Estimated by a model fitted to DFT

Q: What does ML-predicted r²SCAN+rVV10 give for neodymium monotelluride (100) (Fm-3m) grown on NiMnSb(110) (F-43m)?
A: The work of separation is 1.31 J/m².

Q: What does ML-predicted r²SCAN+rVV10 give for Os(0001) on CaTiO3(100) (orthorhombic perovskite structure) (remark: this method failed a lab check: a work of adhesion's change between two substrates)?
A: The work of separation is 1.34 J/m².